Machine-learning estimates, not calculations

zinc-blende GaAs, nearest-neighbor pair of a Fe atom at an interstitial site and the As vacancy by estimated HSE06 (remark: shallow levels aren't counted) => transition level above valence band (+2/+1) 0.14 eV
hafnon, HfSiO4, B on the Si sublattice next to Mg occupying one Hf site by ML-estimated HSE06 (remark: shallow levels aren't counted) => E(0/-1) − E_VBM 1.02 eV
diamond (C), complex of Pt occupying one C site and interstitial C at nearest-neighbour separation by estimated HSE06 (remark: shallow levels aren't counted) => location of ε(0/-1) above the valence band edge 3.02 eV
wurtzite GaN (P63mc), interstitial Mn atom immediately neighbouring the C-on-Ga substitution by ML-HSE06 (remark: shallow levels aren't counted) => transition level above valence band (+3/+2) 0.85 eV
zinc-blende InP, Hf in place of one In atom beside F in place of one P atom by ML-predicted HSE06 (remark: shallow levels aren't counted) => ε(0/-1) above the valence band maximum 1.34 eV
α-quartz SiO2 (P3221), substitutional Zr on the Si site paired with substitutional Sc on the Si site at nearest-neighbour distance by ML-estimated HSE06 (remark: shallow levels aren't counted) => position of the 0/-1 level above the VBM 1.9 eV
monoclinic HfO2, aluminum at a hafnium site next to sodium on the hafnium site by estimated HSE06 (remark: shallow levels aren't counted) => -2/-4 thermodynamic level (from VBM) 2.23 eV
cubic BAs, vacancy left by a missing B atom and the As-on-B substitution on neighbouring sites by ML-HSE06 (remark: shallow levels aren't counted) => +1/0 charge-state transition energy above the VBM 0.55 eV
hexagonal La2O3 (P-3m1), P_O-Sr_La pair by estimated HSE06 (remark: shallow levels aren't counted) => ε(+4/+2) − E_V 2.31 eV
monoclinic ZrO2 (P21/c), one Li atom in an interstitial position as a nearest neighbour of W at a site normally held by Zr by estimated HSE06 (remark: shallow levels aren't counted) => transition level above valence band (+3/+2) 2.82 eV
bulk 2H-MoS2, As-on-Mo substitution as a nearest neighbour of Zn at a site normally held by Mo by surrogate HSE06 (remark: shallow levels aren't counted) => 0/-1 ionization level above the VBM 0.21 eV
diamond cubic Si (Fd-3m), manganese interstitial beside an arsenic atom occupying a silicon site by estimated HSE06 (remark: shallow levels aren't counted) => thermodynamic charge transition level (+2/+1) from the valence band 0.58 eV
HfZrO4 (Pc), P_O-Si_Hf pair, an ordered alloy by ML-predicted HSE06 (remark: shallow levels aren't counted) => ε(+3/+1) referenced to the valence band edge 2.83 eV
germanium, first-neighbour pair formed by a vacant Ge site and a single Zn atom replacing Ge by surrogate HSE06 (remark: shallow levels aren't counted) => transition level above valence band (0/-1) 0.06 eV
bixbyite In2O3, first-neighbour pair formed by Sn occupying one In site and the Fe-on-In substitution by estimated HSE06 (remark: shallow levels aren't counted) => ε(+1/0) − E_V 2.1 eV
rhombohedral perovskite LaAlO3, Ga atom occupying a La site next to Hf on the Al site by ML-predicted HSE06 (remark: shallow levels aren't counted) => ε(+1/-1) referenced to the valence band edge 4.38 eV
α-Al2O3, Li occupying one Al site directly beside the Nb-on-Al substitution by ML-estimated HSE06 (remark: shallow levels aren't counted) => 0/-1 thermodynamic level (from VBM) 4.72 eV
wurtzite ZnO, S on O's site next to Se on O's site by estimated HSE06 (remark: shallow levels aren't counted) => thermodynamic charge transition level (+2/+1) from the valence band 0.48 eV
ZrSiO4 (I41/amd), nearest-neighbor pair of La on the Zr site and As substituting for Si by estimated HSE06 (remark: shallow levels aren't counted) => (+1/0) level measured from the valence band maximum 0.16 eV
Si2N2O (Cmc21), nearest-neighbour configuration of interstitial Na and the S-on-O substitution by surrogate HSE06 (remark: shallow levels aren't counted) => ε(+1/-1) − E_V 4.99 eV
bixbyite Sc2O3, B occupying one Sc site immediately neighbouring Cr at an interstitial site by estimated HSE06 (remark: shallow levels aren't counted) => transition level above valence band (+4/+3) 0.03 eV
rutile SnO2, Mg on Sn's site next to Mg on Sn's site by surrogate HSE06 (remark: shallow levels aren't counted) => (0/-1) level measured from the valence band maximum 1.13 eV
β-Ga2O3, 1NN complex of Sn at a site normally held by Ga with Li at an interstitial site by estimated HSE06 (remark: shallow levels aren't counted) => ε(+2/0) above the valence band maximum 4.13 eV
hexagonal BN, complex of an extra, interstitial carbon atom and an extra, interstitial copper atom by ML-predicted HSE06 (remark: shallow levels aren't counted) => location of ε(+2/+1) above the valence band edge 0.36 eV
4H-SiC, complex of Be on the Si site and substitutional Cl on the Si sublattice by estimated HSE06 (remark: shallow levels aren't counted) => ε(0/-1) above the valence band maximum 2.08 eV
CuAu-type In0.5Ga0.5As, substitutional Nb impurity at the Ga site paired with a vanadium interstitial, an ordered alloy by ML-estimated DFT-HSE06 (remark: shallow levels aren't counted) => transition level above valence band (+2/+1) 0.22 eV
rutile GeO2 (P42/mnm), interstitial H atom adjacent to a single Mo atom replacing Ge by ML-estimated HSE06 (remark: shallow levels aren't counted) => E(+2/+1) − E_VBM 2.39 eV
wurtzite AlN, P replacing an Al atom paired with an extra, interstitial N atom by ML-estimated HSE06 (remark: shallow levels aren't counted) => energy of the +3/+2 transition above the valence band top 0.39 eV
SiGe, ordered as zinc blende (the real alloy is random), nearest-neighbour configuration of one P atom in place of a host Ge atom and Mg at a site normally held by Si by surrogate HSE06 (remark: shallow levels aren't counted) => position of the 0/-1 level above the VBM 0.08 eV
fluorite CaF2, complex of substitutional tungsten on the calcium sublattice and an extra, interstitial fluorine atom by ML-estimated HSE06 (remark: shallow levels aren't counted) => thermodynamic charge transition level (-2/-3) from the valence band 9.3 eV
InGaZnO4 (P2/m), Y-on-In substitution as a nearest neighbour of Li occupying one Zn site, an ordered alloy by ML-HSE06 (remark: shallow levels aren't counted) => position of the +1/0 level above the VBM 0.25 eV
wurtzite BeO, Cl_O-N_i complex by ML-HSE06 (remark: shallow levels aren't counted) => +3/+2 level, VBM-referenced 0.58 eV